Estimates for ideal, clean interfaces

SnTe(110) [Fm-3m] covered by ZrTe(10-10) [P-6m2] / surrogate r2SCAN+rVV10 (remark: this method failed a lab check: work of separation) / ideal work of separation (W<sub>sep</sub>): 0.39 J m⁻²
R-3c AlF3(10-14) on F-43m InAs(110) / surrogate r2SCAN+rVV10 / ideal work of separation (W<sub>sep</sub>): 0.54 J m⁻²
P21/c Co2Al9(101) on Fm-3m PbSe(110) / surrogate r2SCAN+rVV10 (remark: this method failed a lab check: work of separation) / ideal work of separation (W<sub>sep</sub>): 1.33 J m⁻²
Cd(0001) on SiO2(001) (α-cristobalite structure) / surrogate r2SCAN+rVV10 (remark: this method failed a lab check: a work of adhesion's change between two substrates) / separation work: 0.91 J m⁻²
CoAl(110) on BaWO4(101) (scheelite structure) / surrogate r2SCAN+rVV10 (remark: this method failed a lab check: a work of adhesion's change between two substrates) / separation work: 0.46 J m⁻²
LiPb(11-20) [R-3m] covered by Ti<sub>3</sub>O(10-11) [P-31c] / surrogate r2SCAN+rVV10 / ideal work of separation (W<sub>sep</sub>): 2.03 J m⁻²
Pm-3m LaMg(100) on Pnma Nb2C(011) / surrogate r2SCAN+rVV10 / ideal work of separation (W<sub>sep</sub>): 2.34 J m⁻²
YB<sub>12</sub>(110) [Fm-3m] covered by NiSb(10-10) [P6<sub>3</sub>/mmc] / surrogate r2SCAN+rVV10 / ideal work of separation (W<sub>sep</sub>): 2.13 J m⁻²